Predictions of a model fitted to DFT for known or invented materials (not simulated directly):

ML-r2SCAN+rVV10 with HSE06 band edges predicts that TaB2(10-11) deposited on ZnGa2Se4(100) (remark: this method failed a lab check) has a Schottky barrier Φ_n of 1.14 eV.
ML-r2SCAN+rVV10 gives CoAl(110) on top of ThH2-type Pt2Si(101) (remark: this method failed a lab check) a work of separation of 3.14 J/m².
ML-r2SCAN+rVV10 with HSE06 band edges predicts that Ag(100) deposited on LaFeO3(100) (remark: this method failed a lab check) has a Schottky barrier Φ_n of 1.13 eV.
ML-r2SCAN meta-GGA predicts that the Ga3Si(211) surface (space group Pm-3m) has a surface energy γ of 0.39 J/m².